Surrogate-model predictions

The Be_C-Ti_Si associate in 4H-silicon carbide was studied in ML-estimated DFT-HSE06 (remark: shallow levels aren't counted), where its trap level Et − Ev (−1/−2) equals 1.78 eV.
The Fe_Hf-Hf_i associate in hafnium dioxide (HfO2) in Pca21, no. 29 was studied in ML-predicted DFT-HSE06 (remark: shallow levels aren't counted), where its trap level Et − Ev (+1/0) equals 4.3 eV.
Within surrogate DFT-HSE06, the F_O-W_Si associate in disilicon dinitride oxide (Si2N2O) in Cmc21, no. 36 (remark: shallow levels aren't counted) is found to have a trap level Et − Ev (−1/−2) of 6.07 eV.
Within surrogate DFT-HSE06, Ta on Al's site next to interstitial C in α-Al2O3 in R-3c (remark: shallow levels aren't counted) is found to have a trap level Et − Ev (−3/−4) of 8.09 eV.
Within surrogate DFT-HSE06, the N_C-Ni_i associate in diamond (carbon) (remark: shallow levels aren't counted) is found to have a trap level Et − Ev (0/−1) of 4.32 eV.
Within ML-DFT-HSE06, the Mg_Zr-Ta_Zr associate in ordered Hf0.5Zr0.5O2 in Pc, no. 7 (alloy with ordered site occupancy) (remark: shallow levels aren't counted) is found to have a trap level Et − Ev (+1/−1) of 0.99 eV.
Within estimated DFT-HSE06, the Ag_Zr-In_Zr associate in monoclinic zirconium oxide in P21/c, no. 14 (remark: shallow levels aren't counted) is found to have a trap level Et − Ev (−2/−3) of 2.07 eV.
B on Si's site next to interstitial O in alpha-quartz SiO2 in P3221 was studied in surrogate DFT-HSE06 (remark: shallow levels aren't counted), where its trap level Et − Ev (+1/0) equals 1.23 eV.